Learned estimates of DFT results for known or invented materials (not calculations)

crystal, symmetry, theory, remark, result
K3BaCl5, #140, ML-r2SCAN+rVV10, -, formation enthalpy -2.50 eV atom⁻¹
NiBi2, #225, ML-DFT-r2SCAN, -, resistivity ρ at 300 K 22.4 uOhm cm
Rb2CuNiF6, P4/mmm, ML-r2SCAN+U, -, m_e* 2.29 m₀
"ZrHfOxNy glass (Zr:Hf = 58:42, O:N = 88:12)", -, ML-r2SCAN+rVV10, a learned potential made the glass, ρ 7.28 g/cm3